Rough figures, taken from calculations and perturbed at random.

Turning to a film of inverse perovskite Ti₃AlN(111) on cubic YB₆(111), the approximate r²SCAN+rVV10 work of separation W_sep amounts to 4.48 J/m².
In the case of a defect pair of a germanium-for-silicon substitution and a beryllium-for-silicon substitution in 4H-silicon carbide (P6₃mc), the E_b (neutral defects, energy released on pairing) from approximate HSE is about 0.06 eV.
With approximate HSE, the energy difference ΔE (N site in the bulk-like region of GaN minus main interfacial site) for the Te-on-N substitutional defect at the interface of AlN on (0001)-oriented GaN (incorporated dose: 2.85x10^14 at/cm2) is about 0.0 eV.
For a system consisting of the O-on-P substitutional defect at the interface of In₀.₅Al₀.₅P on (001)-oriented In₀.₅Ga₀.₅P (incorporated dose: 1.55x10^14 at/cm2), the approximate r²SCAN change in band lineup (In₀.₅Al₀.₅P minus In₀.₅Ga₀.₅P) is about 0.0 eV.
Estimated conduction band step from NiO to BaBiO₃ for the monoclinic BaBiO₃(111)/rock-salt NiO(100) interface (approximate r²SCAN+rVV10 with HSE06 band edges): -3.29 eV.
The valence band step from In₀.₈₇₅Al₀.₁₂₅P to In₀.₇₅Al₀.₂₅P obtained with approximate HSE06+SOC for the InₓAl₁₋ₓP (x = 0.75)/InₓAl₁₋ₓP (x = 0.875) heterojunction on InP(001) is about 0.1 eV.
[approximate r²SCAN+rVV10] The work of separation W_sep for Pb(111) on a Ta₂Si(112) (CuAl2 structure) substrate is about 2.22 J/m².
This section concerns a (202̄1) grain boundary in ruthenium with sulfur occupying interstitial position 1, whose GB segregation energy E_seg per defect in approximate r²SCAN (Ansatz, relaxing) is about -0.73 eV.
Result for a defect pair of a substitutional tellurium dopant and a substitutional platinum dopant in silicon-I (remark: at or just beyond a band edge in HSE06), approximate r²SCAN level, (-/0) acceptor level above the valence band: about 1.12 eV.
The approximate r²SCAN result for the unrelaxed W_ad of amorphous Al₂O₃ with a crystalline Ru₃Ta overlayer, with 4.5 O/nm² at the interface (remark: a learned potential made the glass) is 1.59 J/m².
Checked the approximate PBE0 (-/0) acceptor level above the valence band for Al on Ge's site next to a vacancy of O in alpha-quartz GeO2 (P3121) and got about 3.66 eV.
As for Sc in place of Al, Ga or In at the interface of In0.5Al0.5P on In0.5Ga0.5P(001) (1.55×10¹⁴ per cm²), the E_seg (relative to bulk In₀.₅Ga₀.₅P) with approximate HSE comes out at 0.03 eV.
Turning to a defect pair of an aluminum vacancy defect and a boron-for-aluminum substitution in wurtzite aluminum nitride (P6₃mc) (remark: B_Al–v_Al can rearrange into a lower defect; v_Al can rearrange into a lower defect), the approximate HSE E_b (neutral defects, energy released on pairing) amounts to 0.2 eV.
In approximate HSE, the migration energy barrier E_m parallel to the (0 0 1) plane associated with Geᵢ diffusion in hexagonal lanthana (P3̄m1, neutral) (remark: The lowest form's or the saddle's largest moves, in the smaller cell and then in HSE06, add up to over 0.8 Å, so HSE06's value is less sure) is about 1.25 eV.
At the approximate HSE level, the (-/0) acceptor level above the valence band for the zinc–vacancy pair in diamond cubic silicon is 0.6 eV.
The entry for a defect pair of a zinc-for-gallium substitution and a hafnium-for-gallium substitution in beta-gallium(III) oxide records the approximate HSE E_b (neutral defects, energy released on pairing) as about 4.03 eV.
Our approximate HSE estimate of the energy barrier for three-dimensional migration for Gaᵢ diffusion in zinc-blende boron nitride (F4̄3m, +1 charge state) is 5.64 eV.
Using approximate HSE, we find that the metastable (+/2+) double donor level above the valence band for a defect pair of a zinc vacancy defect and a gallium antisite on the zinc site in InGaZnO₄ (IGZO) (P2/m, ordered mixed crystal) (remark: the host may rearrange around Ga_Zn–v_Zn(+2); a lower state of Ga_Zn–v_Zn(+2) may be missing) is about 1.00 eV.
